Approximate values: calculated results with some random noise added.

For a system consisting of Ag(i) diffusion in zinc-blende ZnS (+1 charge state), the approximate HSE06 3D migration barrier is 0.4 eV.
Within the approximate HSE06 approximation, the metastable transition level ε(2−/3−) measured down from the CBM for a defect pair of Nb replacing Hf and a vacancy on the Hf sublattice in baddeleyite-type hafnium oxide (remark: Nb_Hf–v_Hf can rearrange into a lower defect) takes the value about 3.90 eV.
Approximate r2SCAN+rVV10 with HSE06 band edges | a vertical Sb2Te3/BiBrTe heterostructure of monolayers | CBM of Sb2Te3 relative to BiBrTe | about 0.09 eV
The table lists the approximate r2SCAN most negative segregation energy for Ir alloyed with O (T = 800 K) as -1.3 eV.
For a system consisting of a hexagonal MoSe2(0001)/cubic CeO2(111) stack, the approximate r2SCAN+rVV10 with HSE06 band edges CBM of MoSe2 relative to CeO2 is -0.51 eV.
The approximate r2SCAN 3D migration barrier for V(O)-mediated Cl(O) diffusion in tetragonal strontium titanate (+3 charge state) (remark: The guest and the vacancy have formal charges of one sign, so they may repel, and be kept together only by the definition) is about 0.70 eV.
The approximate r2SCAN+rVV10 with HSE06 band edges number for the Schottky barrier to the conduction band of tetragonal Hf3Te2(001) on a cubic CdTe(110) substrate (remark: this method failed a lab check: a barrier's change between two metals on one substrate) is 0.14 eV.
